Estimated by a model fitted to DFT

compound, theory, remark, interfacial work of separation [J/m²]
P6/mmm aluminum diboride (10-12)/Cmcm tin selenide (111) interface, ML-predicted r²SCAN+rVV10, this method failed a lab check: work of separation, 1.05
P6/mmm tantalum diboride (10-12)/Immm CsS(011) interface, ML-predicted r²SCAN+rVV10, this method failed a lab check: work of separation, 1.42
P4/mmm MnIr(101)/Pm-3m HfIr3(100) interface, ML-predicted r²SCAN+rVV10, -, 5.26
P63/mmc Zn(0001) on I4/mcm Mo5Si3(100), ML-predicted r²SCAN+rVV10, -, 3.23
P213 cobalt monosilicide (100)/Cmcm Pd3S(110) interface, ML-predicted r²SCAN+rVV10, -, 3.32
P42/mnm molybdenum dioxide (101)/I4/mmm indium(110) interface, ML-predicted r²SCAN+rVV10, -, 1.14
R-3m Ti5Al2C3(0001) on Pm-3m Pd3Sn(110), ML-predicted r²SCAN+rVV10, -, 4.26
Fm-3m lanthanum dihydride (111)/P63/m Nb3Se4(11-20) interface, ML-predicted r²SCAN+rVV10, -, 1.18